To the reader: each result here is what a machine-learned model estimates the named functional would give, not a calculation or measurement. Some random noise has been added.

For Mg(0001)/rock salt-type NbC(001) with O at 12.7 atoms per nm² between film and substrate (remark: this method has passed no lab check, and failed one on pairs that react), the relaxed separation energy per unit area at the ML-estimated r2SCAN+rVV10 level of theory is about 1.0 J/m^2.
Density functional theory with ML-estimated r2SCAN+rVV10 puts the work of separation (relaxed, with the impurity staying on whichever surface gives the lower energy) for Ir(111) on K2NiF4-type Sr2TiO4(001) with F impurities at 8.7e14 cm⁻² between them (remark: this method failed a lab check: a work of adhesion's change between two substrates) at 1.67 J/m^2.
For In(101) deposited over 2.9 atoms/nm² of F on ZrO2(001) (tetragonal zirconia type) (remark: not checked against measurements), the ML-estimated r2SCAN meta-GGA relaxed adhesion energy (work per area to split the interface, minimized over which surface keeps the impurity) is 0.8 J/m^2.
Note that the ML-estimated r2SCAN meta-GGA relaxed adhesion energy (work per area to split the interface, minimized over which surface keeps the impurity) for spinel-type MgAl2O4(001) coated with V(110), with S at a dose of 6.9e14 cm^-2 at the boundary (remark: not checked against measurements) is 0.05 J/m^2.
The predicted relaxed work of adhesion for an interface holding 10.6 atoms of F per square nanometre between Cr(110) and SiO2(101) (α-cristobalite type) (remark: this method failed a lab check: a work of adhesion's change between two substrates), using ML-estimated r2SCAN+rVV10, is 0.3 J/m^2.
If you need the separation energy per unit area (after relaxation, impurity kept on the side that minimizes the energy) for C40-type VSi2(11-21) coated with NiAl(110), with 0.45 ML of Si at the boundary (remark: this method has passed no lab check, and failed one on pairs that react), ML-estimated r2SCAN+rVV10 gives 2.2 J/m^2.
For a system consisting of a film of Ni(111) on X2 oxyorthosilicate-type Y2SiO5(-111) with Zr at a dose of 7.9e14 cm^-2 at the interface (remark: not checked against measurements), the ML-estimated r2SCAN meta-GGA relaxed separation work is 1.68 J/m^2.
Our ML-estimated r2SCAN+rVV10 estimate of the relaxed work of separation (impurity left on the energetically preferred surface) for V(110) deposited over Si at a dose of 2.0e14 cm^-2 on rhombohedral oxyfluoride-type YOF(0001) (remark: this method failed a lab check: a work of adhesion's change between two substrates) is 0.9 J/m^2.
The relaxed adhesion energy (work per area to split the interface, minimized over which surface keeps the impurity) that ML-estimated r2SCAN meta-GGA assigns to a layer of TiAl(101) on a substrate of orthorhombic perovskite-type CaZrO3(001) with 6.5 atoms/nm² of O sandwiched between them (remark: not checked against measurements) is about 1.1 J/m^2.
The value we adopt for the ML-estimated r2SCAN+rVV10 interfacial work of separation of the Cd(0001)-on-ZrO2(100) (polar orthorhombic hafnia type) interface carrying P at 0.20 monolayer coverage (remark: this method failed a lab check: a work of adhesion's change between two substrates) is about 0.50 J/m^2.
At the ML-estimated r2SCAN+rVV10 level, the work of adhesion (energy per area to part the interface into relaxed surfaces, leaving the impurity where the energy is lower) for an overlayer of TiN(001) on TiO2-terminated cubic perovskite-type SrTiO3(001) with 1.1e15 O atoms per square centimetre at the buried interface (remark: this method failed a lab check: a work of adhesion's change between two substrates) is 1.7 J/m^2.
For the Cu(111)/M′-fergusonite-type YTaO4(010) interface after the addition of B at a coverage of 0.60 ML (remark: not checked against measurements), the ML-estimated r2SCAN meta-GGA work of separation (relaxed separated slabs minus the joined interface, per unit area, with the impurity on its preferred side) is 0.7 J/m^2.
Estimated relaxed separation work for Ti-terminated Mn5Si3-type Ti5Si3(10-11) covered first with 2/3 ML of O and then with Ag(111) (remark: not checked against measurements) (ML-estimated r2SCAN meta-GGA): about 0.3 J/m^2.
[ML-estimated r2SCAN+rVV10] The relaxed work of separation for a layer of Au(001) on a substrate of MnP-type NiGe(011) with 3.7 C atoms per square nanometre sandwiched between them (remark: this method has passed no lab check, and failed one on pairs that react) is 2.3 J/m^2.
The short answer is that the ML-estimated r2SCAN meta-GGA work of separation for Hf-terminated aluminium diboride-type HfB2(0001) covered first with 9.2 atoms/nm² of Mg and then with Pb(111) (remark: not checked against measurements) is 1.4 J/m^2.
The work of separation (relaxed separated slabs minus the joined interface, per unit area, with the impurity on its preferred side) for Ta(110) deposited over N at 1/3 monolayer coverage on scheelite-type LiYF4(101) (remark: this method failed a lab check: a work of adhesion's change between two substrates), according to ML-estimated r2SCAN+rVV10, is 0.5 J/m^2.
The predicted work of separation (relaxed separated slabs minus the joined interface, per unit area, with the impurity on its preferred side) for Ga(010) on Al2O3(01-12) (corundum type) with F impurities at 5.1e14 cm⁻² between them (remark: not checked against measurements), using ML-estimated r2SCAN meta-GGA, is 1.20 J/m^2.
